crystal; space group; theory; absorption cross section per unit volume of a small sphere in water from 400 to 700 nm [μm²/μm³]
PbTe5; Cmmm; ML-r²SCAN+rVV10; 10.0
Y₃U₇Ga₁₇Ag₄₂Rh; I4/mmm, no. 139; ML-DFT (r2SCAN); 19.5